Estimated by a model fitted to DFT

When C2/m TaAs2(20-1) on P63/mmc ZrNi3(10-10) is calculated with ML-r2SCAN+rVV10, the separation work is 3.48 J/m².
When a MAX-phase Ti$_2$GaN(0001)/hexagonal AlN(0001)A stack is calculated with ML-r2SCAN+rVV10 (remark: this method failed a lab check: work of separation), the separation work is 4.46 J/m².
We ran ML-r2SCAN+rVV10 on Pnma SrCaGe(001) on R-3m KLaTe2(0001) and found that its separation work is 0.65 J/m².
We ran ML-r2SCAN+rVV10 on an orthorhombic SrSn(111)/hexagonal ZrNi$_3$(10-10) stack and found that its separation work is 2.39 J/m².
When R-3m Ti8C5(01-15) on P63/mmc Ti2AlN(0001) is calculated with ML-r2SCAN+rVV10, the separation work is 3.17 J/m².
We ran ML-r2SCAN+rVV10 on a cubic FeRh(100)/cubic Laves phase NdMg$_2$(100) stack and found that its separation work is 3.15 J/m².
When Fm-3m MgS(100) on R-3m NaN3(01-12) is calculated with ML-r2SCAN+rVV10, the separation work is 0.53 J/m².
When a rutile-type RuO$_2$(100)/tetragonal Cs$_2$HgO$_2$(110) stack is calculated with ML-r2SCAN+rVV10 (remark: this method failed a lab check: work of separation), the separation work is 0.55 J/m².
We ran ML-r2SCAN+rVV10 on a rhombohedral NaLuS$_2$(10-14)/orthorhombic Bi$_2$GeO$_5$(100) stack and found that its separation work is 1.12 J/m².
We ran ML-r2SCAN+rVV10 on C2/m Ni3Sn4(100) on I4/mmm NbGa3(112) and found that its separation work is 2.82 J/m².
We ran ML-r2SCAN+rVV10 on a cubic NiAl(111)/cubic AlAs(111)A stack (remark: this method failed a lab check: work of separation) and found that its separation work is 2.56 J/m².
When a rhombohedral NaRhO$_2$(10-14)/orthorhombic LiC(011) stack is calculated with ML-r2SCAN+rVV10, the separation work is 1.61 J/m².